# Values estimated by a neural network for known or invented materials (not simulated directly)

We ran ML-r2SCAN with HSE06 band edges on Ga on Ti's site in TiSn2O4 [P42/mbc] (in the growth that favours it most) (remark: further charges may be stable) and found that its midgap formation energy is 0.2 eV.
We ran ML-r2SCAN with HSE06 band edges on silver-site ruthenium (RuAg) in BeAgP [#62] (defect formation energy minimized over growth conditions) (remark: further charges may be stable) and found that its midgap formation energy is 2.4 eV.
We ran ML-r2SCAN with HSE06 band edges on aluminum-site silicon (SiAl) in GaAl2P3 [#9] (defect formation energy minimized over growth conditions) (remark: further charges may be stable) and found that its midgap formation energy is 0.0 eV.
We ran an ML model of the study of a defect (r2SCAN, against HSE06's band edges) on the nitrogen interstitial (N_i) in ordered Ge0.125Si0.875 [#215] (remark: further charges may be stable) and found that its E_form (mid-gap Fermi level, growth conditions favoring the defect) is 3.4 eV.
When P vacancy in CdAlPSe [R3m] (in the growth that favours it most) is calculated with ML-r2SCAN+rVV10 with HSE06 band edges (remark: further charges may be stable), the midgap formation energy is 3.1 eV.
When Mg vacancy in PbMg24Zn7O32 [Pm-3m] is calculated with an ML model of the study of a defect (r2SCAN, against HSE06's band edges, with one trapped carrier's self-interaction removed) (remark: further charges may be stable), the E_form (mid-gap Fermi level, growth conditions favoring the defect) is -0.3 eV.
We ran an ML model of the study of a defect (r2SCAN, against HSE06's band edges) on vanadium-site hafnium (Hf_V) in Bi24V2O41 [#16] (remark: further charges may be stable) and found that its E_form (mid-gap Fermi level, growth conditions favoring the defect) is 0.8 eV.
We ran ML-r2SCAN+rVV10 with HSE06 band edges on N on S's site in BS2 [P21/c] (in the growth that favours it most) (remark: further charges may be stable) and found that its midgap formation energy is 2.1 eV.
When lanthanum-site magnesium (MgLa) in perovskite lanthanum rhodium oxide (defect formation energy minimized over growth conditions) is calculated with ML-r2SCAN with HSE06 band edges (remark: further charges may be stable), the midgap formation energy is 1.1 eV.
We ran ML-r2SCAN with HSE06 band edges on oxygen-site nitrogen (NO) in ScSbO4 [#14] (defect formation energy minimized over growth conditions) (remark: further charges may be stable) and found that its midgap formation energy is 3.4 eV.
When a calcium monovacancy (VCa) in CaSc2O4 (calcium scandium oxide) [#62] (defect formation energy minimized over growth conditions) is calculated with ML-r2SCAN with HSE06 band edges (remark: further charges may be stable), the midgap formation energy is 0.0 eV.
We ran ML-r2SCAN with HSE06 band edges on zinc-site magnesium (MgZn) in Ca3Cu2Zn2As4 [#164] (defect formation energy minimized over growth conditions) (remark: further charges may be stable) and found that its midgap formation energy is 0.0 eV.
We ran ML-r2SCAN with HSE06 band edges on lithium-site rhodium (RhLi) in LiAsSe2 [#9] (defect formation energy minimized over growth conditions) (remark: further charges may be stable) and found that its midgap formation energy is 1.0 eV.
We ran ML-r2SCAN with HSE06 band edges on zinc-site lithium (LiZn) in ordered ZnSn0.5Si0.5P2 [#82] (defect formation energy minimized over growth conditions) (remark: further charges may be stable) and found that its midgap formation energy is 0.3 eV.
We ran an ML model of the study of a defect (r2SCAN+rVV10, against HSE06's band edges) on Na on Hg's site in HgCd2S3 [Cc] (remark: further charges may be stable) and found that its E_form (mid-gap Fermi level, growth conditions favoring the defect) is 0.7 eV.
We ran ML-r2SCAN+rVV10 with HSE06 band edges on S vacancy in CeCuMgS3 [P21/m] (in the growth that favours it most) (remark: further charges may be stable) and found that its midgap formation energy is 2.4 eV.
We ran ML-r2SCAN with HSE06 band edges on lutetium-site nickel (NiLu) in LuBiO3 [#62] (defect formation energy minimized over growth conditions) (remark: further charges may be stable) and found that its midgap formation energy is -0.1 eV.
When a magnesium monovacancy (VMg) in anti-La2O3-type Mg3Sb2 (defect formation energy minimized over growth conditions) is calculated with ML-r2SCAN+rVV10 with HSE06 band edges (remark: further charges may be stable), the midgap formation energy is 0.4 eV.
We ran ML-r2SCAN+rVV10 with HSE06 band edges on tellurium-site hydrogen (HTe) in ordered Mg0.25Hg0.5Cd0.25Te [#121] (defect formation energy minimized over growth conditions) (remark: further charges may be stable) and found that its midgap formation energy is 1.9 eV.
We ran an ML model of the study of a defect (r2SCAN+rVV10, against HSE06's band edges) on interstitial H in K3DyAs2S8 [C2/c] (remark: further charges may be stable) and found that its E_form (mid-gap Fermi level, growth conditions favoring the defect) is 1.2 eV.
We ran ML-r2SCAN with HSE06 band edges on strontium-site calcium (CaSr) in SrSc2S4 [#62] (defect formation energy minimized over growth conditions) (remark: further charges may be stable) and found that its midgap formation energy is 0.1 eV.
We ran ML-r2SCAN+rVV10 with HSE06 band edges on lanthanum-site gadolinium (GdLa) in La3Au3Bi4 [#220] (defect formation energy minimized over growth conditions) (remark: further charges may be stable) and found that its midgap formation energy is 0.0 eV.
When antimony-site aluminum (AlSb) in AcLaTaTi2SbO12 [#2] (defect formation energy minimized over growth conditions) is calculated with ML-r2SCAN with HSE06 band edges (remark: further charges may be stable), the midgap formation energy is 1.2 eV.
When the antimony interstitial (Sb_i) in ZrSnO3 [#148] is calculated with an ML model of the study of a defect (r2SCAN+rVV10, against HSE06's band edges) (remark: further charges may be stable), the E_form (mid-gap Fermi level, growth conditions favoring the defect) is 2.9 eV.
We ran ML-r2SCAN with HSE06 band edges on the lithium interstitial (Li_i) in double perovskite lanthanum magnesium titanate (defect formation energy minimized over growth conditions) (remark: further charges may be stable) and found that its midgap formation energy is 0.0 eV.
When N on Se's site in Ge4TeSe3 [Pmn21] is calculated with an ML model of the study of a defect (r2SCAN+rVV10, against HSE06's band edges) (remark: further charges may be stable), the E_form (mid-gap Fermi level, growth conditions favoring the defect) is 1.7 eV.
We ran ML-r2SCAN with HSE06 band edges on zinc-site bismuth (BiZn) in CuZn2InSe4 [#121] (defect formation energy minimized over growth conditions) (remark: further charges may be stable) and found that its midgap formation energy is 1.1 eV.
When O vacancy in AgAlOS [P-4] (in the growth that favours it most) is calculated with ML-r2SCAN with HSE06 band edges (remark: further charges may be stable), the midgap formation energy is 2.7 eV.
We ran ML-r2SCAN with HSE06 band edges on S on Se's site in AgCd2GaSe2S2 [Cm] (in the growth that favours it most) (remark: further charges may be stable) and found that its midgap formation energy is 0.0 eV.
We ran ML-r2SCAN with HSE06 band edges on oxygen-site fluorine (FO) in Rb2PtO2 [#139] (defect formation energy minimized over growth conditions) (remark: further charges may be stable) and found that its midgap formation energy is 2.0 eV.
When calcium-site tantalum (TaCa) in Ba2Ca(BO3)2 [#12] (defect formation energy minimized over growth conditions) is calculated with ML-r2SCAN with HSE06 band edges (remark: further charges may be stable), the midgap formation energy is -0.7 eV.
We ran ML-r2SCAN with HSE06 band edges on In on Ga's site in AgGaSiS4 [I-4] (in the growth that favours it most) (remark: further charges may be stable) and found that its midgap formation energy is 0.1 eV.